Formula & Space group & Theory & Remark & Highest phonon wavenumber at q = 0 (without LO–TO splitting) [cm-1] \\
\hline
tetragonal CaGaP & No. 129 & ML-r²SCAN & without LO-TO splitting & 347 \\
NdAl3O6 & C2/c & ML-r²SCAN & without LO-TO splitting & 906 \\